MgAg on H-terminated diamond (111) / ML-r2SCAN / γ<sub>int</sub> -0.15 J/m²
ZrRuSi on Si (001) / ML-r2SCAN / γ<sub>int</sub> 1.07 J/m²
Mo3Ge on In2AsP(001) / ML-r2SCAN / γ<sub>int</sub> 1.05 J/m²
TaV<sub>2</sub> on InGaP<sub>2</sub> (110) / ML-r2SCAN / γ<sub>int</sub> -0.19 J/m²
Nb<sub>2</sub>Se<sub>3</sub> on 3C-SiC (110) / ML-r2SCAN / γ<sub>int</sub> 2.29 J/m²
TaB on Ga<sub>2</sub>AsSb (001) / ML-r2SCAN / γ<sub>int</sub> 1.94 J/m²
YRh on AlGaN2(000-1) / ML-r2SCAN / γ<sub>int</sub> 0.99 J/m²
Na on GaSb (001) / ML-r2SCAN / γ<sub>int</sub> -1.26 J/m²
Au on Ga<sub>2</sub>AsSb (110) / ML-r2SCAN / γ<sub>int</sub> 0.36 J/m²
NbAu<sub>2</sub> on AlN (0001) / ML-r2SCAN / γ<sub>int</sub> 1.99 J/m²
ZrC on AlSb (110) / ML-r2SCAN / γ<sub>int</sub> 0.79 J/m²
VPt<sub>2</sub> on CdTe (110) / ML-r2SCAN / γ<sub>int</sub> 1.13 J/m²